# Estimates from a network trained on simulations for materials that may not exist (not first-principles results)

With ML-r²SCAN+rVV10 with HSE06 band edges, we obtain for the Hf(0001)/Sc2Si2O7(110) interface a barrier height ΦBn of 1.34 eV.

With ML-DFT (r2SCAN), we obtain for Ta3AuLaBa (Fmmm, orthorhombic) a bulk modulus B of 57 GPa.